Estimated by a model fitted to DFT

ML-r²SCAN+rVV10 run on hexagonal BaAg5 (10-10) covered by hexagonal WC (10-10) finished: work of separation = 2.22 J m-2
ML-r²SCAN+rVV10 run on orthorhombic SrH2 (100) covered by tetragonal CaMoO4 (001) finished: work of separation = 0.99 J m-2
ML-r²SCAN+rVV10 run on tetragonal Hf3Si2 (110) covered by cubic FeNi3 (100) finished: work of separation = 4.4 J m-2
ML-r²SCAN+rVV10 run on hexagonal Hf (10-10) covered by MAX-phase Ti2GaN (10-11) finished: work of separation = 3.59 J m-2
ML-r²SCAN+rVV10 run on orthorhombic TiGe2 (010) covered by cubic Ir (111) finished: work of separation = 4.05 J m-2
ML-r²SCAN+rVV10 run on Pm-3m NbIr3(110) on R-3c LaCuO3(01-12) finished: work of separation = 4.75 J m-2
ML-r²SCAN+rVV10 run on P42/mnm Ti2N(110) on P-3m1 ThCu2P2(0001) (remark: this method failed a lab check: work of separation) finished: work of separation = 3.2 J m-2
ML-r²SCAN+rVV10 run on trigonal PtS2 (0001) covered by cubic TiC (100) (remark: this method failed a lab check: work of separation) finished: work of separation = 0.74 J m-2
ML-r²SCAN+rVV10 run on Fd-3m LaPt2(100) on P-3m1 Mg3Sb2(0001) (remark: this method failed a lab check: work of separation) finished: work of separation = 2.04 J m-2
ML-r²SCAN+rVV10 run on Be(0001) on Ta2Si(101) (CuAl2 structure) (remark: this method has passed no lab check, and failed one on pairs that react) finished: work of separation = 3.59 J m-2
ML-r²SCAN+rVV10 run on orthorhombic ZrSi (111) covered by fcc Cu (110) finished: work of separation = 2.86 J m-2
ML-r²SCAN+rVV10 run on orthorhombic AlTaO4 (001) covered by hexagonal MoC (10-10) (remark: this method failed a lab check: work of separation) finished: work of separation = 0.89 J m-2
ML-r²SCAN+rVV10 run on Fd-3m NdMg2(111) on Pnma PtSi(100) finished: work of separation = 3.21 J m-2
ML-r²SCAN+rVV10 run on R-3m KTbS2(0001) on R3m ZrCl2(0001) finished: work of separation = 0.15 J m-2
ML-r²SCAN+rVV10 run on cubic GaN (110) covered by hexagonal FeSn (10-10) (remark: this method failed a lab check: work of separation) finished: work of separation = 1.89 J m-2
ML-r²SCAN+rVV10 run on C2/m Sr2Ru3O10(10-1) on Fm-3m Al(110) finished: work of separation = 4.71 J m-2
ML-r²SCAN+rVV10 run on Y (0001) on a calcite-structured CaCO3 (10−14) substrate (remark: this method failed a lab check: a work of adhesion's change between two substrates) finished: work of separation = 1 J m-2
ML-r²SCAN+rVV10 run on cubic LuMg (100) covered by monoclinic TiO (001) finished: work of separation = 2.86 J m-2
ML-r²SCAN+rVV10 run on I-42d ZnGeAs2(110) on Pnnm PtO2(100) finished: work of separation = 2.19 J m-2
ML-r²SCAN+rVV10 run on trigonal HfTe2 (0001) covered by tetragonal NbP (101) finished: work of separation = 0.55 J m-2
ML-r²SCAN+rVV10 run on hexagonal MoS2 (0001) covered by cubic TlBr (110) finished: work of separation = 0.33 J m-2
ML-r²SCAN+rVV10 run on cubic Na2Se (111) covered by rhombohedral RbTbSe2 (10-14) finished: work of separation = 0.44 J m-2
ML-r²SCAN+rVV10 run on Pnma La2TiO5(100) on R-3m RbLaO2(10-14) finished: work of separation = 1.17 J m-2
ML-r²SCAN+rVV10 run on tetragonal Cu2CdGeSe4 (001) covered by cubic Ge (100) finished: work of separation = 0.73 J m-2